crystal, space group, functional, result
Al6As4O15, C2221, ML-r2SCAN meta-GGA, ε_elec from r2SCAN 3.0
Cu3VSe2Te2, C2221, ML-r2SCAN meta-GGA, high-frequency dielectric constant ε∞ 9
Na6CuSi2O8, P-1, ML-r²SCAN and HSE06, high-frequency dielectric constant ε∞ 2.5
La2AsPS4O2, Cm, ML-r2SCAN meta-GGA, high-frequency dielectric constant ε∞ 5.6
Be4Se3S, Pmn21, ML-r²SCAN and r²SCAN+rVV10, high-frequency dielectric constant ε∞ 5.4
Dy3Si2O6Br5, C2/m, ML-HSE06 hybrid DFT, high-frequency dielectric constant ε∞ 3.2
SrV4O10, Cm, ML-HSE06 hybrid DFT, high-frequency dielectric constant ε∞ 5.0
Ca2Mg4BeZn2N6, I4/mmm, ML-HSEsol, high-frequency dielectric constant ε∞ 5.1
BSe, P63/mmc, ML-r²SCAN and r²SCAN+rVV10, high-frequency dielectric constant ε∞ 6.6
CsAuCl3, I4/mmm, ML-HSE06 hybrid DFT, high-frequency dielectric constant ε∞ 7.8
FeAlF6, R-3, ML-HSE06 hybrid DFT, high-frequency dielectric constant ε∞ 2.2
C8H6BrN3O2, P-1, ML-r2SCAN meta-GGA, ε_elec from r2SCAN 3.1
CdCo4Ge3F24, Cc, ML-HSE06 hybrid DFT, high-frequency dielectric constant ε∞ 2.4
Li2MgTa2Nb2O8, Pm, ML-r2SCAN meta-GGA, ε_elec from r2SCAN 7.8
ErSb24As7S48, Cm, ML-r2SCAN meta-GGA, ε_elec from r2SCAN 10
C7H5Cl2NS, P21/c, ML-r²SCAN and r²SCAN+rVV10, high-frequency dielectric constant ε∞ 3.2
GdLuBiSbO6, P21/c, ML-HSE06 hybrid DFT, high-frequency dielectric constant ε∞ 4.8
Mn3Y4Sb6O24, P-1, ML-r²SCAN+U and HSE06, high-frequency dielectric constant ε∞ 3.8
AgCa2AlS4, Pmn21, ML-r2SCAN meta-GGA, ε_elec from r2SCAN 4.5
Tc10BiAsSe8Cl4, Imm2, ML-r2SCAN meta-GGA, ε_elec from r2SCAN 12
LaAgV4O12, P21/c, ML-HSE06 hybrid DFT, high-frequency dielectric constant ε∞ 4.1
LaAl2AgP5, Cc, ML-r²SCANh, high-frequency dielectric constant ε∞ 11
Sr5Ga6O14, P21/c, ML-r2SCAN meta-GGA, ε_elec from r2SCAN 3.2
LiAuF4, C2/c, ML-HSE06 hybrid DFT, high-frequency dielectric constant ε∞ 2.4
KBa7Bi3Se3, I-4m2, ML-HSEsol, high-frequency dielectric constant ε∞ 7.4
MgIn2Se4, Pmn21, ML-r2SCAN meta-GGA, ε_elec from r2SCAN 6.0
BaZn2Sb2, Pnma, ML-r2SCAN meta-GGA, high-frequency dielectric constant ε∞ 15
Hf8Sn7GeO32, Fmmm, ML-r2SCAN meta-GGA, high-frequency dielectric constant ε∞ 4.2
CoP2, C2, ML-r2SCAN meta-GGA, high-frequency dielectric constant ε∞ 24
Ba4PtS3, Cmcm, ML-r²SCAN and HSE06, high-frequency dielectric constant ε∞ 5.8
Ca2Ga2Se5, P-3m1, ML-r²SCAN+rVV10 and PBEsol+U, high-frequency dielectric constant ε∞ 6.8
Sr4Zr3O10, I4/mmm, ML-HSE06 hybrid DFT, high-frequency dielectric constant ε∞ 3.8